Output of a DFT surrogate for possibly hypothetical materials:

Au(001)/CaWO4(112) interface; ML-r2SCAN+rVV10 with HSE06 band edges; Ec − EF at the interface 1.97 eV
Re(0001)/Sr-ended SrHfO3(010) interface; ML-r2SCAN+rVV10 with HSE06 band edges; Ec − EF at the interface 2.22 eV
V(110)/β-gallia-type Ga2O3(100) interface; ML-r2SCAN+rVV10 with HSE06 band edges; Ec − EF at the interface 0.11 eV
Ni(111)/LaAlO3(11−20) interface; ML-r2SCAN+rVV10 with HSE06 band edges; Ec − EF at the interface 1.67 eV
Ag(111) on SiO2(101) (α-cristobalite structure); ML-r2SCAN+rVV10 with HSE06 band edges; Ec − EF at the interface 3.64 eV
Nb(110)/Sr-ended SrZrO3(101) interface; ML-r2SCAN+rVV10 with HSE06 band edges; Ec − EF at the interface 0.84 eV
NiAl(110)/CdF2(110) interface; ML-r2SCAN+rVV10 with HSE06 band edges; Ec − EF at the interface 0.13 eV
Pb(111) on NaF(110) (rock salt structure); ML-r2SCAN+rVV10 with HSE06 band edges; Ec − EF at the interface 3.46 eV
Mg(0001) on SiC(110) (zinc blende structure); ML-r2SCAN+rVV10 with HSE06 band edges; Ec − EF at the interface 0.55 eV
Hf(0001)/PbF2(111) interface; ML-r2SCAN+rVV10 with HSE06 band edges; Ec − EF at the interface 2.04 eV
Zn(0001)/Si2N2O(010) interface; ML-r2SCAN+rVV10 with HSE06 band edges; Ec − EF at the interface 4.06 eV
Fe(110)/CaWO4(112) interface; ML-r2SCAN+rVV10 with HSE06 band edges; Ec − EF at the interface 1.21 eV
Pb(111)/CdF2(111) interface; ML-r2SCAN+rVV10 with HSE06 band edges; Ec − EF at the interface 0.22 eV
Ag(001)/LiNbO3(11−20) interface; ML-r2SCAN+rVV10 with HSE06 band edges; Ec − EF at the interface 0.69 eV
CuAu(101)/LaScO3(010) interface; ML-r2SCAN+rVV10 with HSE06 band edges; Ec − EF at the interface 3.55 eV
V(110)/AlF3(10−10) interface; ML-r2SCAN+rVV10 with HSE06 band edges; Ec − EF at the interface 3.51 eV
Ni(001)/Li2CO3(001) interface; ML-r2SCAN+rVV10 with HSE06 band edges; Ec − EF at the interface 3.75 eV
Pt(001)/MgTiO3(10−14) interface; ML-r2SCAN+rVV10 with HSE06 band edges; Ec − EF at the interface 1.87 eV
Ru(0001)/K-ended KMgF3(001) interface; ML-r2SCAN+rVV10 with HSE06 band edges; Ec − EF at the interface 5.79 eV
Cu(111)/YF3(010) interface; ML-r2SCAN+rVV10 with HSE06 band edges; Ec − EF at the interface 3.97 eV
Ru(0001)/NaF(001) interface; ML-r2SCAN+rVV10 with HSE06 band edges; Ec − EF at the interface 4.35 eV
Pt3Sn(111)/LiCl(001) interface; ML-r2SCAN+rVV10 with HSE06 band edges; Ec − EF at the interface 4.60 eV
Pt(111)/LaAlO3(10−10) interface; ML-r2SCAN+rVV10 with HSE06 band edges; Ec − EF at the interface 2.81 eV
Ni(001)/MgWO4(−111) interface; ML-r2SCAN+rVV10 with HSE06 band edges; Ec − EF at the interface 0.94 eV